Neural-network predictions for possibly hypothetical materials (not first-principles results)

We ran ML-r2SCAN+U on Li₂Co(SO₄)₂ [P2₁/c] and found that its rigidity modulus is 31 GPa. We ran ML-r2SCAN+rVV10 on Y6SbGe3Se2 [C2/m] and found that its rigidity modulus is 47 GPa. We ran ML-r2SCAN+U on HoGa₃CoBi₃O₁₂ [I4/mmm] and found that its rigidity modulus is 84 GPa. When SrHfNi10 [Pmmm] is calculated with ML-r2SCAN, the rigidity modulus is 76 GPa. We ran ML-r2SCAN on Mg₂AlGe [P2₁/m] and found that its rigidity modulus is 30 GPa. When LaMg₂Sc₂Ti [P4/mmm] is calculated with ML-r2SCAN, the rigidity modulus is 28 GPa. We ran ML-r2SCAN on Th(PoO3)2 [P21/c] and found that its rigidity modulus is 40 GPa. We ran ML-r2SCAN on Sr₃Li₁₅Zn₂Ga₅Se₂₀ [P-1] and found that its rigidity modulus is 21 GPa.